Estimated by a model fitted to DFT

compound & functional & remark & W$_{sep}$ [J/m^2] \\
\hline
B2 HoMg(100) with an orthorhombic Mo$_2$C(111) overlayer & ML-r2SCAN+rVV10 & - & 3.51 \\
B2 TiRe(100) with a rhombohedral Bi$_4$Se$_3$(0001) overlayer & ML-r2SCAN+rVV10 & - & 2.73 \\
perovskite LaLuO$_3$(100) with an orthorhombic RuP$_2$(101) overlayer & ML-r2SCAN+rVV10 & - & 1.35 \\
Cmcm Fe3Al2Si4(010) on Fm-3m DyH2(110) & ML-r2SCAN+rVV10 & - & 2.33 \\
tetragonal HfSiS(001) with a Heusler Co$_2$MnSn(100) overlayer & ML-r2SCAN+rVV10 & - & 1.89 \\
Pm-3m NbO(100) on P4/mmm FePt(100) & ML-r2SCAN+rVV10 & - & 4.07 \\
perovskite GdScO$_3$(001) with a fcc Al(110) overlayer & ML-r2SCAN+rVV10 & this method failed a lab check: work of separation & 1.65 \\
P-AuBr(001) with a fcc Co(100) overlayer & ML-r2SCAN+rVV10 & this method failed a lab check: work of separation & 0.88 \\
cubic V$_3$Ge(100) with a tetragonal Hf$_2$Ge(211) overlayer & ML-r2SCAN+rVV10 & - & 3.73 \\
fcc Ni(111) with a rhombohedral Ni$_3$C(01-12) overlayer & ML-r2SCAN+rVV10 & - & 3.94 \\
bcc Mo(111) with a tetragonal NbPd$_3$(001) overlayer & ML-r2SCAN+rVV10 & - & 4.6 \\
Ta-terminated Ta$_2$N(0001) covered by Tl(0001) & ML-r2SCAN+rVV10 & this method has passed no lab check, and failed one on pairs that react & 2.33 \\